Machine-learning estimates, not calculations

compound	theory	remark	work of separation [J/m²]
Fm-3m ThN(100) on Pm-3m TlCl(100)	ML-predicted r2SCAN+rVV10	this method failed a lab check: work of separation	0.59
ZnSe (110) (F-43m) covered by BaZrO3 (100) (Pm-3m)	ML-predicted r2SCAN+rVV10	-	0.63
Pt (110) (Fm-3m) covered by RuAl (110) (Pm-3m)	ML-predicted r2SCAN+rVV10	-	4.3
MoTe2 (0001) (P6_3/mmc) covered by Pd2Si (0001) (P-62m)	ML-predicted r2SCAN+rVV10	this method failed a lab check: work of separation	0.94
Hf3Si2 (100) (P4/mbm) covered by YSi (111) (Cmcm)	ML-predicted r2SCAN+rVV10	-	2.45
PtCoO2 (0001) (R-3m) covered by LiPd (0001) (P-6m2)	ML-predicted r2SCAN+rVV10	-	5.65
FeRh (110) (Pm-3m) covered by ZrSi2 (001) (Cmcm)	ML-predicted r2SCAN+rVV10	-	3.33
PrOCl (001) (P4/nmm) covered by Li2S (110) (Fm-3m)	ML-predicted r2SCAN+rVV10	-	0.28
BaI2 (001) (Pnma) covered by BaPd (010) (Cmcm)	ML-predicted r2SCAN+rVV10	this method failed a lab check: work of separation	0.45
Pb (111) in contact with TeO2 (101) (paratellurite type)	ML-predicted r2SCAN+rVV10	this method failed a lab check: a work of adhesion's change between two substrates	0.36
In4Te3 (010) (Pnnm) covered by CdTe (110) (F-43m)	ML-predicted r2SCAN+rVV10	-	0.3
Al3Sc(111) on WO3(001) (monoclinic tungsten trioxide structure)	ML-predicted r2SCAN+rVV10	this method failed a lab check: a work of adhesion's change between two substrates	2.09
TbAs (100) (Fm-3m) covered by Pt (110) (Fm-3m)	ML-predicted r2SCAN+rVV10	-	3.32
SnO2 (100) (P4_2/mnm) covered by Ru7B3 (11-20) (P6_3mc)	ML-predicted r2SCAN+rVV10	this method failed a lab check: work of separation	2.57
P63/mmc Be(10-10) on R-3m NaInSe2(11-20)	ML-predicted r2SCAN+rVV10	this method failed a lab check: work of separation	1.24
P21/m V2O5(001) on P-3m1 Hf2N2S(0001)	ML-predicted r2SCAN+rVV10	-	0.79
BaF2 (110) (Fm-3m) covered by PtSn2 (110) (Fm-3m)	ML-predicted r2SCAN+rVV10	this method failed a lab check: work of separation	0.57
AgGaSe2 (103) (I-42d) covered by TaB2 (0001) (P6/mmm)	ML-predicted r2SCAN+rVV10	this method failed a lab check: work of separation	2.82
P63/mmc MnTe(0001) on P63mc CuI(10-10)	ML-predicted r2SCAN+rVV10	-	0.52
Na (110) in contact with TiO2 (110) (rutile structure)	ML-predicted r2SCAN+rVV10	this method failed a lab check: a work of adhesion's change between two substrates	1.61
SrZrN2 (10-14) (R-3m) covered by LuIr2 (110) (Fd-3m)	ML-predicted r2SCAN+rVV10	this method failed a lab check: work of separation	2.72
TaSi2 (0001) (P6_422) covered by MoO2 (100) (P4_2/mnm)	ML-predicted r2SCAN+rVV10	-	2.21
Fd-3m Si(111) on Fddd BaAu2P4(001)	ML-predicted r2SCAN+rVV10	-	2.12
Pnma Nb2C(100) on Pca21 HfO2(100)	ML-predicted r2SCAN+rVV10	this method failed a lab check: work of separation	2.16
UO2F2 (0001) (R-3m) covered by InTe (111) (Fm-3m)	ML-predicted r2SCAN+rVV10	this method failed a lab check: work of separation	0.59
NaI (110) (Fm-3m) covered by TiAl (001) (P4/mmm)	ML-predicted r2SCAN+rVV10	this method failed a lab check: work of separation	0.72
ThO2 (111) (Fm-3m) covered by Rb2SnCl6 (111) (Fm-3m)	ML-predicted r2SCAN+rVV10	-	0.45
Li2O (111) (Fm-3m) covered by MoO2 (100) (P2_1/c)	ML-predicted r2SCAN+rVV10	this method failed a lab check: work of separation	1.17
Sr (10-10) (P6_3/mmc) covered by Rh (111) (Fm-3m)	ML-predicted r2SCAN+rVV10	-	2.83
Ag (111) (Fm-3m) covered by PdGa (100) (P2_13)	ML-predicted r2SCAN+rVV10	-	2.03
Tl (0001) in contact with MgWO4 (−111) (wolframite type)	ML-predicted r2SCAN+rVV10	this method failed a lab check: a work of adhesion's change between two substrates	0.4
Fm-3m Cu(111) on R-3m Ba2PCl(0001)	ML-predicted r2SCAN+rVV10	this method failed a lab check: work of separation	0.62